Properties predicted by machine learning (not calculations):

Compound	Symmetry	Theory	Remark	Result
potassium osmium fluoride K2OsF6	P-3m1	ML-HSE	-	estimated band gap 2.25 eV
hexagonal chromium antimonide (10-10)/tetragonal BaAu2O4 (110) stack	-	ML-r²SCAN+rVV10	this method failed a lab check	work of separation 2.43 J/m²
Sc2TlCr	P63/mmc	ML-GGA-PBEsol	-	bulk modulus 79 GPa
RbMn(HPO4)(H2PO4)·H2O (011) surface	P-1	ML-r²SCAN	-	surface energy 0.29 J/m2